Approximate values from a learned model for known or invented materials (not calculations).

[ML-DFT (r2SCAN)] K2Na3B3 (space group P4mm, no. 99): ΔE_f = 0.03 eV/atom
[ML-HSE06 + SOC] InAs/Al0.5625Ga0.4375P0.3125Sb0.6875 heterostructure (substrate: InAs(001)) (remark: this method failed a lab check): conduction band offset ΔE_c (positive if lower in InAs) = 1.04 eV
[ML-DFT (r2SCAN)] Ti3Ta in contact with a-HfO2 (remark: a learned potential made the glass): work of adhesion W_ad for rigid separation = 4.05 J m⁻²
[ML-hybrid DFT (HSE06)] RbAmSe2 (space group R-3m): predicted bandgap = 0.92 eV
[ML-DFT (r2SCAN)] Na/β-Ga2O3(-201) contact: interface energy E_int = -2.64 J m⁻²
[ML-DFT (r2SCAN)] LiOs3 (space group Imm2, no. 44), (0 3 1) face: surface formation energy = 2.61 J m⁻²
[ML-r²SCAN+rVV10 with HSE06 band edges] rhombohedral InSe(0001)/orthorhombic GeSe(100) heterointerface: valence band offset ΔE_v (positive if lower in GeSe) = -0.73 eV
[ML-r²SCAN+D3] amorphous As17Ga21Te62 (remark: a learned potential made the glass): formation energy = -0.08 eV/atom
[ML-r²SCAN+rVV10] Immm Sr2PdO3(001) on Immm Rb2PtS2(001) (remark: this method failed a lab check): interface separation energy = 0.53 J m⁻²
[ML-r²SCAN+rVV10] Sm(HCO2)3 (space group R3m, no. 160): incompressibility = 88 GPa
[ML-DFT (r2SCAN)] RaReH9 (space group Cmcm, no. 63): ε(0) = 9.3
[ML-DFT (r2SCAN)] H in Al at 800 K: grain-boundary segregation free energy ΔG_seg = -0.18 eV
[ML-DFT (r2SCAN)] Cs2Ag2GeTe4 (space group P2/c, no. 13): r2SCAN high-frequency relative permittivity = 6.88
[ML-r²SCAN+rVV10] AgGeSbTe glass (atomic ratio Ag:Ge:Sb:Te = 17:8:15:60) (remark: a learned potential made the glass): elastic modulus (E) = 27.6 GPa
[ML-DFT (r2SCAN)] AgSi2P3 (space group Cc, no. 9), (0 1 0) face: surface formation energy = 0.77 J m⁻²
[ML-r²SCAN+rVV10] amorphous N60Si25Al15 oxide (remark: a learned potential made the glass): formation energy = -1.89 eV/atom
[ML-r²SCAN+rVV10] Sc2IrTe6 (space group P-3m1, no. 164): ΔE_f = -0.78 eV/atom
[ML-r²SCAN+rVV10] Fm-3m LuS(100) on I41/amd Mo2N(001) (remark: this method failed a lab check): interface separation energy = 2.13 J m⁻²
[ML-r²SCAN+rVV10] LaNbRh2Bi2 (space group Pmn21, no. 31), (1 1 0) face: ionisation energy = 3.70 eV
[ML-DFT (r2SCAN)] BiScSe3 (space group Pnma, no. 62) (remark: without LO-TO splitting): highest phonon wavenumber at q = 0 (without LO–TO splitting) = 260 cm⁻¹
[ML-r²SCAN with HSE06 band edges] AgBi4F13 (space group I-4, no. 82), iron at the bismuth position (remark: further charges may be stable): ε(0/−) − E_v = 3.08 eV
[ML-RPBE] Y2Ni12As7 (space group P-6), (0001) surface: RPBE adsorption energy of CH3 = 0.53 eV
[ML-r²SCAN with HSE06 band edges] TiPt8/AlN(10-10) contact (remark: this method failed a lab check): Φ_Bn = 3.07 eV
[ML-r²SCAN+rVV10] SrO-terminated SrTiO3(001) (cubic perovskite type) covered by Os(0001) (remark: this method failed a lab check): work of interfacial separation per unit area = 0.82 J m⁻²
[ML-r²SCAN+rVV10 with HSE06 band edges] ordered W0.5Mo0.5Se2 (space group Cmm2, no. 35), selenium vacancy (remark: further charges may be stable): ε(0/−) − E_v = 0.87 eV
[ML-hybrid DFT (HSE06)] RbMgInP2 (space group C2/m, no. 12), indium-on-magnesium antisite defect (remark: further charges may be stable): ε(+/0) − E_v = 1.76 eV
[ML-r²SCAN+D4] ZrAu2 (space group P-3m1, no. 164): ΔE_f = -0.53 eV/atom
[ML-hybrid DFT (HSE06)] Na6NBr3 (space group Ibca, no. 73), bromine self-interstitial (remark: further charges may be stable): ε(0/−) − E_v = 0.95 eV
[ML-HSE06 + SOC] Ge1−xSnx (x = 0.125)/AlAs heterostructure (substrate: Si0.75Ge0.25(001)) (remark: this method failed a lab check): conduction band offset ΔE_c (positive if lower in Ge0.875Sn0.125) = -0.09 eV
[ML-DFT (r2SCAN)] Zr5Si3/AlN(000-1) contact: interface energy E_int = 2.16 J m⁻²
[ML-RPBE] CeCo2Sb2 (space group I4/mmm), (112) surface: RPBE adsorption energy of NH2 = -0.30 eV
[ML-r²SCAN with HSE06 band edges] Cu3NbS4 (space group P-43m), P on S's site, in the growth that favours it most (remark: further charges may be stable): ΔH_f (E_F = E_VBM + E_g/2) = 1.27 eV